amorphous GeSiAsSeS (atomic ratio Ge:Si:As:Se:S = 32:9:19:28:12) by an ML model of a learned potential -> mass density ρm 4.1 g/cm3
ZrNi3Ge2 (space group Pnma) by ML-DFT (r2SCAN) -> estimated band-gap energy 0.0 eV
ScZn₆ (space group P4/nbm, #125), (100) slab by ML-DFT (r2SCAN) -> vacuum work function 4.1 eV
interface of InAs with MgSe₁₋ₓTeₓ (x = 0.625), coherently strained to (110)-oriented GaSb by ML-HSE06 + spin-orbit coupling (remark: this method failed a lab check) -> valence band offset ΔEv (positive if lower in MgSe₀.₃₇₅Te₀.₆₂₅) 0.9 eV
Ba₂Mn₂AsRh (space group P4/nmm, #129), (100) slab by ML-RPBE -> H adsorption energy (RPBE) -0.4 eV
B1 MgO(100) covered by cubic LuPd(110) by ML-r2SCAN+rVV10 with HSE06 band edges (remark: this method failed a lab check) -> electron barrier height 2.1 eV
Sm₂Zn₆Rh₆S₁₉ (space group Aem2, #39) by ML-DD-RSH-CAM (remark: 4f levels left out) -> estimated band-gap energy 1.6 eV
Sr6P2Br3N (space group C2/m) by ML-hybrid DFT (HSE06) -> high-frequency relative permittivity 4.7
Pt₉Te₇ (space group R3m, #160) by ML-r2SCAN+rVV10 -> shear elastic modulus 31 GPa
LaLuTi2O7 (space group P21) by ML-r2SCAN+rVV10, without spin-orbit coupling, averaged at 300 K, over all directions -> average hole effective mass 4 m0
MgPd/AlAs(110) stack by ML-DFT (r2SCAN) -> interfacial energy 0.7 J/m²
GeO₂(110) (rutile structure)–In(101) interface by ML-r2SCAN+rVV10 (remark: this method failed a lab check) -> work of separation 1.0 J/m²